Predictions of a model fitted to DFT for real and hypothetical materials (not first-principles results)

| compound | space group | theory | estimated direct gap Eg,dir with spin-orbit coupling included [eV] |
|---|---|---|---|
| Ag1 I6 K2 Rb3 | No. 12 | ML-hybrid DFT (HSE06) | 4.03 |
| Br1 Na1 O6 Ti1 | No. 149 | ML-DFT (r2SCAN) | 2.06 |
| Ag2 Au1 P1 S4 | No. 42 | ML-hybrid DFT (HSE06) | 2.27 |
| Al1 K1 Te2 | No. 122 | ML-hybrid DFT (HSE06) | 2.86 |
| Bi1 Cs1 Hg1 Se3 | No. 63 | ML-r2SCAN+rVV10 | 0.90 |
| Bi2 Mo2 O11 V1 | No. 13 | ML-hybrid DFT (HSE06) | 2.63 |
| As1 Cl4 Fr1 | No. 15 | ML-r2SCAN+rVV10 | 3.59 |
| Cs6 O3 Pb1 S6 Sn2 | No. 81 | ML-hybrid DFT (HSE06) | 2.91 |
| Sn3Ge2Se3S6 | P21/m | ML-r2SCAN+rVV10 | 0.78 |
| Al1 Ga1 I2 K2 Na2 O12 | No. 2 | ML-r2SCAN+rVV10 | 2.50 |
| Sr2ZrTe4 | P21/m | ML-r2SCAN+rVV10 | 1.43 |
| Ba1 Br8 Cs6 | No. 225 | ML-hybrid DFT (HSE06) | 5.42 |
| Ag1 H2 K1 S1 | No. 1 | ML-r2SCAN+rVV10 | 2.24 |
| Cl1 Li3 S2 | No. 214 | ML-DFT (r2SCAN) | 2.83 |
| Br1 H15 N1 O2 Se14 Te1 | No. 2 | ML-r2SCAN+rVV10 | 1.19 |
| B4 Bi1 H3 S9 | No. 2 | ML-r2SCAN+rVV10 | 2.06 |
| RbNaZn2N2 | P-3m1 | ML-r2SCAN+rVV10 | 0.62 |
| Cu1 Li1 Lu2 Se4 | No. 6 | ML-r2SCAN+rVV10 | 1.49 |
| Ba1 O5 Os1 | No. 44 | ML-hybrid DFT (HSE06) | 2.75 |
| Ba1 Mg1 O2 | No. 152 | ML-GW (G₀W₀@r2SCAN) | 5.70 |
| RbAgCdSe2 | I-4m2 | ML-r2SCAN+rVV10 | 1.00 |
| Ag1 As1 Ra1 S3 | No. 11 | ML-hybrid DFT (HSE06) | 2.03 |
| rubidium thioarsenate | No. 151 | ML-r2SCAN+rVV10 | 2.42 |
| Hg3SbSe4Br | P63mc | ML-r2SCAN+rVV10 | 1.62 |
| Cs2GaAlSe4 | C2/c | ML-hybrid DFT (HSE06) | 3.42 |
| AgO4F | P-1 | ML-hybrid DFT (HSE06) | 1.77 |
| Ir1 Sn1 Te1 | No. 14 | ML-hybrid DFT (HSE06) | 1.09 |
| Al6 Cl3 I6 Rb1 Se6 | No. 2 | ML-hybrid DFT (HSE06) | 3.20 |
| Ag1 Ca1 Sb1 Sr1 | No. 216 | ML-hybrid DFT (HSE06) | 0.30 |
| Hg2 K2 O6 Os1 | No. 12 | ML-DFT (r2SCAN) | 0.98 |
| Ag2 Br8 Sr3 | No. 12 | ML-r2SCAN+rVV10 | 3.46 |
| Ga1 K1 P1 S1 Se2 | No. 12 | ML-r2SCAN+rVV10 | 2.15 |